Task: estimate the ML-r²SCAN+rVV10 with HSE06 band edges result for N replacing Se (NSe) in cadmium(II) selenide (space group P6_3mc) (remark: further charges may be stable).
Answer: transition level above valence band (0/-1) 0.18 eV

Task: estimate the ML-HSE06 result for F replacing S (FS) in PRuS (space group P2_1/c) (remark: further charges may be stable).
Answer: transition level above valence band (0/-1) 0.85 eV